Approximate values from a learned model for possibly hypothetical materials (not first-principles results):

We ran ML-r²SCAN on Sc$_2$Cu$_3$In$_3$ (Pmmm, orthorhombic) and found that its minimum unscreened plasma energy over polarizations is 4.58 eV.
When Ni2BrCl3 (I4/mcm) is calculated with ML-r²SCAN+rVV10, the predicted minimum direct band gap with spin-orbit coupling is 2.00 eV.